Estimates for ideal, clean interfaces

Compound & Method & Remark & Ideal work of separation [J m-2] \\
\hline
Pm-3m HfRu(110) on P31c Si3N4(10-10) & ML-r²SCAN+rVV10 & this method failed a lab check: work of separation & 3.71 \\
gallium fluoride (10$\bar{1}$4) on top of barium magnesium niobate (11$\bar{2}$0) & ML-r²SCAN+rVV10 & - & 1.95 \\
Pm-3m Sc3InN(111) on 6H SiC(0001)B & ML-r²SCAN+rVV10 & this method failed a lab check: work of separation & 4.56 \\
Cmcm InBr(010) on R-3m AgScO2(01-12) & ML-r²SCAN+rVV10 & - & 0.56 \\
Cu$_6$Sn$_5$ (100) on top of LaPb$_3$ (110) & ML-r²SCAN+rVV10 & - & 1.54 \\
diyttrium carbide (0001) on top of Cu$_2$MgSiS$_4$ (010) & ML-r²SCAN+rVV10 & this method failed a lab check: work of separation & 1.61 \\
NbIr$_3$ (111) on top of lanthanum oxyselenide (0001) & ML-r²SCAN+rVV10 & this method failed a lab check: work of separation & 1.64 \\
LuIr$_2$ (100) on top of AlInAs$_2$ (001) [zincblende (100)] & ML-r²SCAN+rVV10 & this method failed a lab check: work of separation & 2.31 \\
Nb$_2$Se (001) on top of barium telluride (100) & ML-r²SCAN+rVV10 & this method failed a lab check: work of separation & 0.58 \\
LuIr$_2$ (110) on top of NdRhO$_3$ (100) & ML-r²SCAN+rVV10 & this method failed a lab check: work of separation & 3.96 \\
ZrIr$_3$ (111) on top of vanadium (111) & ML-r²SCAN+rVV10 & - & 5.23 \\
Y$_2$BiO$_2$ (001) on top of nickel antimonide (10$\bar{1}$1) & ML-r²SCAN+rVV10 & - & 2.65 \\
R-3m Ba3P2O8(0001) on P-3m1 SrMg2Bi2(0001) & ML-r²SCAN+rVV10 & - & 0.55 \\
tantalum hemicarbide (01$\bar{1}$1) on top of Ni$_3$Ge (100) & ML-r²SCAN+rVV10 & - & 5.02 \\
Pm-3m FeRh(110) on Fm-3m PbF2(111) & ML-r²SCAN+rVV10 & this method failed a lab check: work of separation & 1.08 \\
Mo$_3$Te$_4$ (10$\bar{1}$1) on top of Nb$_5$Se$_4$ (110) & ML-r²SCAN+rVV10 & - & 0.9 \\
Pm-3m SrTl(110) on I-42d CuInSe2(110) & ML-r²SCAN+rVV10 & this method failed a lab check: work of separation & 1.35 \\
niobium-germanium (100) on top of lead telluride (100) & ML-r²SCAN+rVV10 & this method failed a lab check: work of separation & 1.84 \\
Zr$_3$Te (110) on top of yttrium tantalate (001) & ML-r²SCAN+rVV10 & this method failed a lab check: work of separation & 2.28 \\
bismuth (0001) bonded to silica (001) (α-cristobalite type) & ML-r²SCAN+rVV10 & this method failed a lab check: a work of adhesion's change between two substrates & 0.6 \\
I-42d MgGeAs2(001) on F-43m AlAs(110) & ML-r²SCAN+rVV10 & - & 1.37 \\
tantalum dioxide (101) on top of gadolinium scandate (110) & ML-r²SCAN+rVV10 & this method failed a lab check: work of separation & 2.58 \\
Ir$_2$Si (001) on top of SiC$_2$N$_4$ (110) & ML-r²SCAN+rVV10 & this method failed a lab check: work of separation & 0.66 \\
P4/mmm MnPd(101) on P63/mmc NiAs(10-11) & ML-r²SCAN+rVV10 & - & 2.78 \\